# A fitted model's guesses (not first-principles results)

Compound & Space group & Case & Theory & Result \\
\hline
YNi2Si2 & I4/mmm, no. 139 & - & ML-r2SCAN & average sound velocity 4.07 km/s \\
Ti2Se5 & R-3m, no. 166 & - & ML-r²SCAN+rVV10 & DOS at the Fermi level 0.291 per eV per atom \\
Tl2PdBr4 & P4/mmm, no. 123 & - & ML-r²SCAN+rVV10 & electron effective mass along c 0.81 m₀ \\
In0.25Al0.75P/ZnSe on GaAs(001) & - & - & ML-HSE06 + SOC & predicted E_g(In0.25Al0.75P) 2.08 eV \\
YMgAsO & R-3m, no. 166 & at 300 K & ML-r2SCAN & phonon frequency at which cumulative κ_lat reaches 90% of the total 162 cm^-1 \\
OsOCl4 & P4/mbm, no. 127 & - & ML-r²SCAN+rVV10 & CB1–CB2 separation 0.01 eV \\
Sc6UO12 & R-3, no. 148 & - & ML-r2SCAN & c-axis hole effective mass 4.1 m₀ \\
FeCuAsI & Cm, no. 8 & - & ML-r²SCAN+rVV10 & Young's modulus (Y) 41.5 GPa \\
LiMgAsO4 & P6_3, no. 173 & - & ML-r2SCAN & total magnetic moment per atom 0.000 μB per atom \\
CuMgZn2O4 & I-42m, no. 121 & - & ML-r2SCAN & single-crystal elastic constant C13 124 GPa \\
RbLiRuF6 & P312, no. 149 & - & ML-r2SCAN & energy of the next same-spin conduction band above the lowest conduction band 0.00 eV \\
In2PdCuAl4 & Amm2 & - & ML-r2SCAN & spectral reflectance R(λ) at 550 nm 70.3 % \\
Sc35Cr5Se28S4 & P6_3/mcm, no. 193 & - & ML-r2SCAN & width of the hyperbolic frequency range 0.000 eV \\
Tl4Ce3HfS8 & R-3m, no. 166 & - & ML-r²SCAN+rVV10 & predicted SOC-corrected band gap 0.06 eV \\
CaY3Zn8 & P3m1 & - & ML-r2SCAN & spectral reflectance R(λ) at 633 nm 64.8 % \\
PrBiO3 & Pnma, no. 62 & - & ML-r2SCAN & vibrational Helmholtz energy A_vib at 298 K 5 meV/atom \\